Estimates from a network trained on simulations for known or invented materials (not first-principles results).

ML-HSE06 with spin-orbit coupling where it matters, over all directions gives triclinic CsZr3Se4O2F7 (No. 1) (carriers: electrons) an effective mass of electrons of 1.22 m₀.